Machine-learning estimates, not calculations

Calculations on NiSb (10-10) on a ZrN (100) substrate with ML-predicted r2SCAN+rVV10 yield a work of separation W_sep of 1.39 J/m^2.
With ML-predicted r2SCAN+rVV10, we obtain for BaCu2Se2 (001) on a MnS (100) substrate a work of separation W_sep of 0.83 J/m^2.
With ML-predicted r2SCAN+rVV10, we obtain for TiTc (100) on a Cu3Ge (001) substrate a work of separation W_sep of 3.48 J/m^2.
Calculations on MgSc2S4 (110) on a Rb2PbCl6 (110) substrate with ML-predicted r2SCAN+rVV10 yield a work of separation W_sep of 0.4 J/m^2.
Calculations on Ta2Ni (110) on a MgO2H2 (0001) substrate with ML-predicted r2SCAN+rVV10 (remark: this method failed a lab check: work of separation) yield a work of separation W_sep of 1.01 J/m^2.
Calculations on ScPdSb (100) on a PbSe (100) substrate with ML-predicted r2SCAN+rVV10 yield a work of separation W_sep of 1.42 J/m^2.
With ML-predicted r2SCAN+rVV10, we obtain for Fd-3m LaPt2(111) on Pm-3m CoGa(111) a work of separation W_sep of 3.11 J/m^2.
With ML-predicted r2SCAN+rVV10, we obtain for HfH2 (101) on a TaP (103) substrate a work of separation W_sep of 2.73 J/m^2.
Calculations on I4/mcm Ta2B(101) on P-3m1 Sb2Te(0001) with ML-predicted r2SCAN+rVV10 yield a work of separation W_sep of 2.42 J/m^2.
Calculations on Rh (111) on a CaSO4 (100) substrate with ML-predicted r2SCAN+rVV10 (remark: this method failed a lab check: work of separation) yield a work of separation W_sep of 0.57 J/m^2.
With ML-predicted r2SCAN+rVV10, we obtain for BaB2Se6 (001) on an AlInP2 (100) [zincblende (110)] substrate a work of separation W_sep of 0.55 J/m^2.
With ML-predicted r2SCAN+rVV10, we obtain for TaC (100) on a SrMg (100) substrate a work of separation W_sep of 1.65 J/m^2.
Calculations on Fd-3m LiGa(111) on C2/m Pt3Si(11-1) with ML-predicted r2SCAN+rVV10 yield a work of separation W_sep of 2.4 J/m^2.
With ML-predicted r2SCAN+rVV10, we obtain for Ti3AlN (110) on a Mo5Si3 (110) substrate a work of separation W_sep of 4.26 J/m^2.
Calculations on Pnnm PtGe2(010) on F-43m InP(100) with ML-predicted r2SCAN+rVV10 (remark: this method failed a lab check: work of separation) yield a work of separation W_sep of 1.61 J/m^2.
With ML-predicted r2SCAN+rVV10, we obtain for CoAl2O4 (100) on a CuCrO2 (1-102) substrate a work of separation W_sep of 1.97 J/m^2.
With ML-predicted r2SCAN+rVV10, we obtain for the Al (001)/Li2CO3 (001) interface (remark: this method failed a lab check: a work of adhesion's change between two substrates) a work of separation W_sep of 0.31 J/m^2.
Calculations on YGa2 (10-11) on a ZrTe2 (0001) substrate with ML-predicted r2SCAN+rVV10 yield a work of separation W_sep of 0.74 J/m^2.
Calculations on MgB4 (100) on a SrMg2As2 (0001) substrate with ML-predicted r2SCAN+rVV10 yield a work of separation W_sep of 1.17 J/m^2.
With ML-predicted r2SCAN+rVV10, we obtain for Ru (0001) on a Cs2O (0001) substrate (remark: this method failed a lab check: work of separation) a work of separation W_sep of 0.74 J/m^2.
With ML-predicted r2SCAN+rVV10, we obtain for P4/mmm TiAl(110) on R-3m NaN3(01-12) (remark: this method failed a lab check: work of separation) a work of separation W_sep of 0.71 J/m^2.
With ML-predicted r2SCAN+rVV10, we obtain for Sr (0001) on a MgCl2 (0001) substrate (remark: this method failed a lab check: work of separation) a work of separation W_sep of 0.24 J/m^2.
With ML-predicted r2SCAN+rVV10, we obtain for ScPd3 (111) on an Al4C3 (0001) substrate (remark: this method failed a lab check: work of separation) a work of separation W_sep of 1.89 J/m^2.
With ML-predicted r2SCAN+rVV10, we obtain for Y3TaO7 (010) on a CaO2 (001) substrate a work of separation W_sep of 0.96 J/m^2.
With ML-predicted r2SCAN+rVV10, we obtain for the Al (111)/YVO4 (100) interface (remark: this method failed a lab check: a work of adhesion's change between two substrates) a work of separation W_sep of 0.86 J/m^2.
Calculations on TaO2 (100) on a ZrH2 (101) substrate with ML-predicted r2SCAN+rVV10 yield a work of separation W_sep of 1.62 J/m^2.
Calculations on Fm-3m Th(111) on Pm-3m ThTe(110) with ML-predicted r2SCAN+rVV10 yield a work of separation W_sep of 1.82 J/m^2.
With ML-predicted r2SCAN+rVV10, we obtain for R-3m Bi(0001) on Cmcm Hf3AlN(001) a work of separation W_sep of 1.4 J/m^2.
Calculations on the Cd (0001)/Mo-terminated MoB2 (0001) interface with ML-predicted r2SCAN+rVV10 (remark: this method has passed no lab check, and failed one on pairs that react) yield a work of separation W_sep of 2.93 J/m^2.
Calculations on TaTe2 (20-1) on a CoPt (101) substrate with ML-predicted r2SCAN+rVV10 yield a work of separation W_sep of 1.3 J/m^2.